ML-r2SCAN+rVV10 gives face-centered cubic Pd(100) on a tetragonal CuGaTe2(110) substrate (remark: this method failed a lab check) a work of separation per unit area of 2.5 J m-2.
ML-HSE06 + spin-orbit coupling predicts that the junction between Ge and InGaP (In fraction 0.3125), strained to Si0.875Ge0.125 (001) (remark: this method failed a lab check) has a hole barrier from the first layer into the second layer of 1.1 eV.
ML-r2SCAN predicts that rhombohedral ScLu(LaO3)2 (space group R-3) (remark: without LO-TO splitting) has a highest Γ-point phonon frequency of 668 1/cm.
ML-r2SCAN+U gives triclinic CoSb2O3Cl2 (space group P-1) a shear modulus of 15 GPa.
an ML model of the study of a defect (r2SCAN+rVV10, against HSE06's band edges) predicts that the iron interstitial (Fe_i) in orthorhombic Bi2S3 (space group Pnma) (remark: further charges may be stable) has a defect formation energy at mid-gap under the most favorable growth conditions of 0.1 eV.
ML-r2SCAN predicts that orthorhombic Ba6PtAg5 (space group Cmmm) has a predicted band gap of 0.0 eV.
ML-r2SCAN+rVV10 with HSE06 band edges predicts that CaTiO3(001) covered by Y(0001) has a ΦBn of 0.0 eV.
ML-r2SCAN predicts that a tetragonal Ir5In3(110) slab (space group I4/mcm) has a surface energy of 1.5 J m-2.
ML-r2SCAN gives Li3AtBr2 (space group Imm2) a predicted band gap of 4.1 eV.
ML-r2SCAN gives orthorhombic Sn2Ge (space group Pnma) a predicted band gap of 0.0 eV.
ML-r2SCAN predicts that amorphous Si73Ta22Sc5 oxide (remark: a learned potential made the glass) has a ΔEf of -3.0 eV atom⁻¹.
ML-r2SCAN predicts that cubic Ni2ZnAl (space group Fm-3m) has a K0 of 175 GPa.
ML-r2SCAN predicts that Sb3Ru on amorphous Al2O3 (remark: a learned potential made the glass) has an unrelaxed work of separation of 0.2 J m-2.
ML-r2SCAN+rVV10 predicts that amorphous Zr–C (47 at.% Zr and 53 at.% C, density 2.475 g/cm³) (remark: a learned potential made the glass) has an energy of formation of -0.3 eV atom⁻¹.
ML-r2SCAN predicts that monoclinic La3CoS6 (space group P2_1) has an ion-clamped dielectric constant (r²SCAN) of 8.
ML-r2SCAN gives Mg16OSe8S7 (space group C2/c) a shear modulus of 50 GPa.
ML-r2SCAN gives the (01-12) surface of SrMg2As2 (space group P-3m1) (from the bulk band edges) an ionisation energy of 4.0 eV.
ML-r2SCAN gives a trigonal Zr5Ta5Cr2C12(0001) slab (space group P-3m1) a hydrogen adsorption energy calculated with the r²SCAN functional of -0.4 eV.
ML-HSE06 + spin-orbit coupling gives the junction between ZnCdS (Zn fraction 0.1875) and Al0.5625Ga0.4375As0.25Sb0.75, strained to InP (001) (remark: this method failed a lab check) an electron barrier from the first layer into the second layer of 0.9 eV.
ML-r2SCAN+rVV10 gives a tetragonal ordered Cs0.5Rb0.5I(001) slab (space group P4/mmm) a surface energy of 0.2 J m-2.
ML-DD-r2SCANH with spin-orbit coupling gives monoclinic Os4ZnGa6Si (space group P2) a predicted band gap of 0.8 eV.
ML-r2SCAN+rVV10 with HSE06 band edges gives face-centered cubic Au(111) on stannite-type Cu2CdSnTe4(101), lattice match 3 (remark: this method failed a lab check) a ΦBn of 0.2 eV.
ML-r2SCAN+rVV10 gives P4/mbm Nb3Si2(110) on C2/m CuAl(11-2) (remark: this method failed a lab check) a work of separation per unit area of 3.7 J m-2.
ML-r2SCAN+rVV10 gives triclinic BeGa2Te3Se (space group P1) an electron band mass of 0.4 m₀.